Values estimated by a neural network for known or invented materials (not calculations).

Q: What does ML-HSE06 hybrid DFT give for the (001) facet of Ba$_{2}$SrWO$_{6}$ (I4/m, #87) (from the bulk band edges)?
A: The ionization energy is 5.3 eV.

Q: What does ML-HSE06 with spin–orbit coupling give for the interface of AlAs with In$_{x}$Ga$_{1-x}$As (x = 0.1875) grown on Si$_{0.8125}$Ge$_{0.1875}$(001) (remark: this method failed a lab check)?
A: The electron barrier from the first layer into the second is 0.0 eV.

Task: estimate the ML-HSE06, on the structure from rev-vdW-DF2 result for CsAgIn2Te4 (C2/c).
Answer: electronic permittivity in HSE06 6.8

Q: What does ML-HSE06 hybrid DFT give for a Sn-on-Bi substitution in Bi$_{2}$S$_{3}$ (Pccn, #56) (remark: further charges may be stable)?
A: The transition level above valence band (+1/0) is 0.9 eV.

Q: What does ML-HSE06 with spin–orbit coupling give for the interface of InAs with In$_{0.625}$Ga$_{0.375}$As$_{0.375}$P$_{0.625}$ grown on InP(110) (remark: this method failed a lab check)?
A: The electron barrier from the first layer into the second is 0.2 eV.

Task: estimate the ML-r2SCAN with HSE06 band edges result for interstitial H in SrSiN$_{2}$ (P2$_{1}$/c, #14) (at the chemical potential limit most favorable to the defect) (remark: further charges may be stable).
Answer: formation energy with Fermi level in mid gap 1.5 eV

Q: What does ML-r2SCAN+rVV10 give for La$_{4}$Dy$_{2}$InTe$_{2}$As$_{2}$ (I4/mmm, #139)?
A: The shear modulus is 35 GPa.

Q: What does ML-r2SCAN meta-GGA give for Pt$_{6}$MgCu (P4/mmm, #123)?
A: The formation energy is -0.4 eV/atom.

Q: What does ML-r2SCAN+rVV10 with HSE06 band edges give for LiZnP(110) on top of SiC(110) (F$\bar{4}$3m)?
A: The valence offset (film less substrate) is 1.0 eV.

Task: estimate the ML-r2SCAN meta-GGA result for Dy$_{6}$TlSi$_{2}$ (P$\bar{6}$2m, #189).
Answer: formation energy -0.6 eV/atom

Task: estimate the ML-r2SCAN meta-GGA result for Al$_{8}$F$_{25}$ (P$\bar{4}$2m, #111).
Answer: mean electron effective mass 5 m_e

Q: What does ML-r2SCAN+rVV10 give for K2Rb2BePo2Pt (Ibam)?
A: The formation energy is -0.7 eV/atom.

Task: estimate the ML-r2SCAN meta-GGA result for crystalline PtZn in contact with a-ZrO$_{2}$ (remark: a learned potential made the glass).
Answer: unrelaxed work of separation 1.3 J/m²

Task: estimate the ML-r2SCAN meta-GGA result for the (110) facet of Ag$_{2}$CdSnS$_{4}$ (Pmn2$_{1}$, #31).
Answer: surface energy 0.2 J/m2

Task: estimate the ML-r2SCAN meta-GGA result for CaPd$_{2}$Al$_{2}$ (P4/nmm, #129).
Answer: plasma frequency 5.2 eV

Q: What does ML-r2SCAN meta-GGA give for YAgF$_{4}$ (I4$_{1}$/amd, #141)?
A: The hole mass is 10 m_e.

Q: What does ML-r2SCAN meta-GGA give for MgHfNi$_{2}$Al$_{2}$ (P$\bar{3}$m1, #164)?
A: The formation energy is -0.5 eV/atom.

Task: estimate the ML-r2SCAN+rVV10 result for Li$_{2}$Tl$_{2}$ThS$_{4}$ (C2/m, #12) (temperature: 300 K).
Answer: isotopically pure lattice thermal conductivity 0.9 W/(m K)

Q: What does ML-r2SCAN meta-GGA give for amorphous magnesium-tellurium (55 at.% Mg and 45 at.% Te) (remark: a learned potential made the glass)?
A: The static dielectric constant is 13.

Q: What does ML-r2SCAN with hybrid band edges give for a-Hf$_{2}$Nb$_{2}$O$_{9}$ deposited on 1L MoS$_{2}$ (remark: a learned potential made the glass; this method failed a lab check)?
A: The electron barrier is 1.0 eV.

Task: estimate the ML-DD-RSH-CAM result for a Dy-on-Na substitution in NaCl·2H$_{2}$O (P2$_{1}$/c, #14) (remark: further charges may be stable; 4f levels left out).
Answer: transition level above valence band (+1/0) 7.5 eV

Q: What does ML-r2SCAN+rVV10 give for Ta(110) on MoC(10−10) (tungsten carbide structure) (remark: this method failed a lab check)?
A: The work of separation is 6.0 J/m².

Q: What does ML-r2SCAN with HSE06 band edges give for C on P's site in Mg2SnSiP4 (I-4) (remark: further charges may be stable)?
A: The transition level above valence band (0/-1) is 0.4 eV.

Q: What does ML-r2SCAN meta-GGA give for VGeSi (P3$_{2}$12, #153)?
A: The phonon-limited resistivity at 300 K is 54 μΩ cm.

Task: estimate the ML-r2SCAN meta-GGA result for a-SiO$_{2}$/(Be,Ce)O$_{x}$/a-HfO$_{2}$ (Be:Ce = 75:25 in the interlayer) (remark: a learned potential made the glass; this method failed a lab check; the HfO2 is largely crystalline).
Answer: threshold shift -0.15 V

Task: estimate the ML-r2SCAN meta-GGA result for Lu$_{2}$PtGe (P2$_{1}$/m, #11).
Answer: bulk modulus 104 GPa

Task: estimate the ML-HSE06+D3 result for Hf3Sc3Ge6H2N21 (I41/a).
Answer: predicted band gap 3.4 eV

Task: estimate the ML-r2SCAN+rVV10 result for Eu$_{2}$InSnSe$_{5}$ (Cmc2$_{1}$, #36).
Answer: formation energy -1.4 eV/atom

Q: What does ML-r2SCAN+rVV10 give for amorphous gallium-phosphorus-tellurium-sulfur (10 at.% Ga, 12 at.% P, 25 at.% Te and 53 at.% S) (remark: a learned potential made the glass)?
A: The Young's modulus is 19 GPa.

Q: What does ML-r2SCAN+rVV10 with HSE06 band edges give for monolayer WS2 on As(01-12) (remark: this method failed a lab check)?
A: The electron barrier is 0.7 eV.

Task: estimate the ML-PBEsol with spin–orbit coupling result for AgInGa (F$\bar{4}$3m, #216).
Answer: phonon-limited resistivity at 300 K 11 μΩ cm

Q: What does ML-r2SCAN+rVV10 give for amorphous hafnium-phosphorus-tellurium-selenium (13 at.% Hf, 4 at.% P, 77 at.% Te and 6 at.% Se) (remark: a learned potential made the glass)?
A: The density is 5.9 g/cm³.